Approximate values from a learned model (not first-principles results).

Task: estimate the ML-r2SCAN+rVV10 result for silicon zinc tantalum oxide glass (Si0.57Zn0.23Ta0.2O1.87) (remark: a learned potential made the glass).
Answer: material density 4.02 g/cc

Q: What does ML-r2SCAN+rVV10 give for S-Te-Si glass (27 at.% Te and 16 at.% Si, balance S) (remark: a learned potential made the glass)?
A: The material density is 3.18 g/cc.

Q: What does ML-r2SCAN+rVV10 give for aluminum zirconium hafnium oxide glass (Al0.55Zr0.36Hf0.09O1.725) (remark: a learned potential made the glass)?
A: The material density is 4.83 g/cc.

Task: estimate the ML-r2SCAN+rVV10 result for Ge-Se-As-Sb glass (19 at.% Se, 16 at.% As and 3 at.% Sb, balance Ge) (remark: a learned potential made the glass).
Answer: material density 5.08 g/cc

Task: estimate the ML-r2SCAN+rVV10 result for amorphous Al54Zr46 oxynitride with 31% N (remark: a learned potential made the glass).
Answer: material density 4.41 g/cc

Task: estimate the ML-r2SCAN+rVV10 result for germanium magnesium oxide glass (Ge0.65Mg0.35O1.65) (remark: a learned potential made the glass).
Answer: material density 4.06 g/cc

Q: What does ML-r2SCAN+rVV10 give for tantalum titanium germanium oxide glass (Ta0.69Ti0.23Ge0.08O2.345) (remark: a learned potential made the glass)?
A: The material density is 6.61 g/cc.

Task: estimate the ML-r²SCAN result for glassy Ta-P-Nb (22 at.% P and 20 at.% Nb, balance Ta) (remark: a learned potential made the glass).
Answer: material density 12.77 g/cc

Task: estimate the ML-r2SCAN+rVV10 result for Zn-W-O glass (cation ratio Zn:W = 92:8) (remark: a learned potential made the glass).
Answer: material density 5.86 g/cc

Q: What does ML-r2SCAN+rVV10 give for Al21.4Si18.2O44.1N16.3 glass (remark: a learned potential made the glass)?
A: The material density is 2.90 g/cc.

Q: What does ML-r2SCAN+rVV10 give for lutetium silicon oxide glass (Lu0.74Si0.26O1.63) (remark: a learned potential made the glass)?
A: The material density is 7.62 g/cc.

Task: estimate the ML-r2SCAN+rVV10 result for Te-Hf-Si glass (24 at.% Hf and 12 at.% Si, balance Te) (remark: a learned potential made the glass).
Answer: material density 6.55 g/cc

Q: What does ML-r2SCAN+rVV10 give for amorphous La60Hf31Ge9 oxide (remark: a learned potential made the glass)?
A: The material density is 7.01 g/cc.

Q: What does ML-r2SCAN+rVV10 give for aluminum tantalum niobium oxide glass (Al0.55Ta0.25Nb0.2O1.95) (remark: a learned potential made the glass)?
A: The material density is 5.00 g/cc.

Task: estimate the ML-r2SCAN+rVV10 result for Ge-Te-As-Sb glass (22 at.% Te, 12 at.% As and 7 at.% Sb, balance Ge) (remark: a learned potential made the glass).
Answer: material density 5.43 g/cc

Q: What does ML-r2SCAN+rVV10 give for tantalum tellurium silicon oxide glass (Ta0.52Te0.38Si0.1O2.26) (remark: a learned potential made the glass)?
A: The material density is 6.22 g/cc.

Task: estimate the ML-r2SCAN+rVV10 result for amorphous Si50Se35Sn15 oxide (remark: a learned potential made the glass).
Answer: material density 3.46 g/cc

Q: What does ML-r2SCAN+rVV10 give for amorphous Ta89Ti11 oxide (remark: a learned potential made the glass)?
A: The material density is 7.19 g/cc.

Task: estimate the ML-r2SCAN+rVV10 result for Si21.5P13.2O43.7N21.5 glass (remark: a learned potential made the glass).
Answer: material density 2.62 g/cc

Task: estimate the ML-r2SCAN+rVV10 result for lanthanum zinc titanium aluminum oxide glass (La0.54Zn0.21Ti0.17Al0.08O1.48) (remark: a learned potential made the glass).
Answer: material density 5.67 g/cc

Task: estimate the ML-r2SCAN+rVV10 result for amorphous Ge34As12Te39Se15 (remark: a learned potential made the glass).
Answer: material density 5.11 g/cc

Task: estimate the ML-r2SCAN+rVV10 result for barium zirconium yttrium hafnium oxide glass (Ba0.44Zr0.28Y0.18Hf0.1O1.47) (remark: a learned potential made the glass).
Answer: material density 5.63 g/cc

Task: estimate the ML-r2SCAN+rVV10 result for bismuth lead tungsten oxide glass (Bi0.49Pb0.4W0.11O1.465) (remark: a learned potential made the glass).
Answer: material density 8.17 g/cc

Q: What does ML-r2SCAN+rVV10 give for amorphous In14P61Te25 (remark: a learned potential made the glass)?
A: The material density is 4.34 g/cc.